Machine-learning estimates, not calculations

1. alpha-GaN, Ga_i–F_N center: ML-estimated HSE06 binding energy (isolated defects minus complex) for neutral pair from neutral constituents 1.93 eV
2. bixbyite Y2O3, Zn_Y–S_O center: surrogate HSE06 binding energy (isolated defects minus complex) for (S_O–Zn_Y) (q = -1) from S_O (q = 0) + Zn_Y (q = -1) 1.27 eV
3. HfZrO4 (Pc), Mn_i–Al_Zr center, long-range-ordered alloy: estimated HSE06 (remark: shallow levels aren't counted) (5+/4+) transition level above the valence band 0.83 eV
4. monoclinic ZrO2 (P21/c), Li on Zr's site next to S on O's site: surrogate HSE06 binding energy (isolated defects minus complex) for (Li_Zr–S_O) (q = -1) from Li_Zr (q = -3) + S_O (q = +2) 2.79 eV
5. ZrSiO4 (I41/amd), Fe_i–Li_Si center: estimated HSE06 binding energy (isolated defects minus complex) for (Li_Si–Fe_i) (q = -2) from Li_Si (q = -3) + Fe_i (q = +1) 2.12 eV
6. h-BN (P63/mmc), Mn_i–Ca_B center: ML-HSE06 binding energy (isolated defects minus complex) for neutral pair from neutral constituents 4.3 eV
7. diamond cubic Si (Fd-3m), Ag on Si's site next to interstitial Fe: estimated HSE06 binding energy (isolated defects minus complex) for Fermi energy at the conduction band edge 1.12 eV
8. zinc-blende SiGe (F-43m), H on Ge's site next to P on Ge's site, an ordered alloy: surrogate HSE06 (remark: shallow levels aren't counted) (0/−) acceptor level above the valence band 1.1 eV
9. fcc Au, vacancy-assisted diffusion of substitutional As on Au sites: ML-estimated r2SCAN migration barrier 0.43 eV
10. zincblende AlAs, V_As–Mg_Al center: ML-estimated HSE06 (remark: shallow levels aren't counted) (−/2−) double acceptor level above the valence band 1.79 eV
11. SiC (P63mc), Ti migration by the vacancy mechanism, 4H, on Si's site, paired with a vacancy of Si, charge +1: ML-estimated r2SCAN migration barrier 5.68 eV
12. α-Al2O3 (R-3c), Fe on Al's site next to Mg on Al's site: ML-estimated HSE06 (remark: shallow levels aren't counted) (2+/+) double donor level below the conduction band 7.95 eV
13. 2H-WS2 (P63/mmc), La on W's site next to interstitial Be: ML-predicted HSE06 binding energy (isolated defects minus complex) for (La_W–Be_i) (q = -1) from La_W (q = -2) + Be_i (q = +1) 1.46 eV
14. wurtzite ZnO, Te_O–C_O center: estimated HSE06 binding energy (isolated defects minus complex) for Fermi energy at the conduction band edge 0.53 eV
15. bixbyite In2O3 (Ia-3), As on In's site next to Mo on In's site: estimated HSE06 (remark: shallow levels aren't counted) (2+/+) double donor level above the valence band 2.44 eV
16. rhombohedral perovskite LaAlO3, H_i–Sr_Al center: ML-HSE06 binding energy (isolated defects minus complex) for (Sr_Al–H_i) (q = +3) from Sr_Al (q = +2) + H_i (q = +1) 0.16 eV